| Crystal | Symmetry | Theory | Largest clamped film e31f [C/m²] |
|---|---|---|---|
| ordered MgSe<sub>0.5</sub>S<sub>0.5</sub> | I-42d | ML-r²SCAN+rVV10 and r²SCAN | 0.312 |
| YAl<sub>3</sub>(LaO<sub>3</sub>)<sub>4</sub> | R32 | ML-r²SCAN | 0.72 |
| Al2BiAs | I-42d | ML-r²SCAN | 0.139 |
| AgNbO<sub>3</sub> (silver niobium oxide) | R3c | ML-r²SCAN | 6.7 |
| Bi<sub>4</sub>Cu<sub>4</sub>O<sub>4</sub>Se<sub>3</sub>Zn | P1 | ML-r²SCAN | 0.99 |
| BiPoI | P3m1 | ML-r²SCAN+rVV10 and r²SCAN | 0.225 |
| ScV3O9 | Cc | ML-r²SCAN | 0.180 |
| ordered Mg<sub>0.4</sub>Cd<sub>0.2</sub>Zn<sub>0.4</sub>Se | I-4m2 | ML-r²SCAN+rVV10 and r²SCAN | 0.194 |
| Ca<sub>3</sub>Mo<sub>2</sub>O<sub>7</sub> | Cc | ML-r²SCAN+U and HSE06 | 0.47 |
| La2ScBi3O9 | Imm2 | ML-r²SCAN | 2.61 |
| LiGeBO<sub>3</sub> | P-6 | ML-r²SCAN+U and HSE06 | 0.43 |
| In<sub>3</sub>(VO<sub>4</sub>)<sub>2</sub> | I-43d | ML-r²SCAN | 0.71 |